These calculated values have been blurred a little, so none is exact

Within approximate HSE06, Ni_int, q = 0 in cubic BN is found to have a migration energy (in all three dimensions) of 1.66 eV.
Within approximate HSE06, interstitial H, q = -1 in SiGe, ordered as zinc blende (the real alloy is random) is found to have a migration barrier (in all three dimensions) of 0.85 eV.
Within approximate r2SCAN, the 0 state of Ge on Si moving with a neighbouring V_Si in SiC (4H, unpaired electrons: 2) is found to have a migration barrier (at least along [2 1 0]) of 5.03 eV.
Au_int [+3] in monoclinic ZrO2 was studied in approximate HSE06, where its diffusion barrier (within the (1 0 0) plane) equals 3.19 eV.